Machine-learning estimates, not calculations

Task: estimate the ML-estimated r²SCAN+rVV10 result for orthorhombic IrSi(101) deposited on tetragonal NbP(001).
Answer: work of separation 4.2 J/m²